Estimates for ideal, clean interfaces

crystal & functional & work of separation [J/m²] \\
\hline
hexagonal titanium monoselenide (10-10) covered by hexagonal tungsten mononitride (0001) & ML-estimated r2SCAN+rVV10 & 3.25 \\